Machine-learning estimates, not calculations

| crystal | symmetry | case | method | remark | result |
|---|---|---|---|---|---|
| wurtzite GaN | - | complex of a Sb atom occupying a Ga site and a V_Ga vacancy | ML-HSE06 | - | binding energy (positive if they attract) (Sb_Ga(+2) + v_Ga(-3) → Sb_Ga–v_Ga(-1)) 2.85 eV |
| ceria (CeO2) | Fm-3m | interstitial Cr atom as a nearest neighbour of the O vacancy | ML-HSE06 | - | binding energy (positive if they attract) (v_O(+1) + Cr_i(+1) → v_O–Cr_i(+2)) 0.92 eV |
| monoclinic ZrO2 | - | Zn_Zr-V_Zr complex | surrogate HSE06 | - | fixed-charge binding energy for Zn_Zr(-2) + v_Zr(-2) → Zn_Zr–v_Zr(-4) 0.12 eV |
| low quartz (SiO2) | - | F on O's site next to interstitial O | estimated HSE06 | shallow levels aren't counted | transition level below conduction band (0/-1) 5.38 eV |
| silicon | - | Ba_Si-O_Si pair | ML-predicted HSE06 | - | binding energy (positive if they attract) (between neutral defects) 3.49 eV |
| w-AlN | - | nearest-neighbour configuration of the Na interstitial and I at a site normally held by N | estimated HSE06 | shallow levels aren't counted | +3/+1 level relative to the VBM 3.7 eV |
| c-BN | - | C substituting for N immediately neighbouring Ta substituting for B | surrogate HSE06 | shallow levels aren't counted | ε(+1/0) above the valence band maximum 4.36 eV |
| cubic GaP | - | Br atom occupying a P site paired with a Se_P substitution | ML-HSE06 | shallow levels aren't counted | thermodynamic +2/+1 level above the valence band 1.23 eV |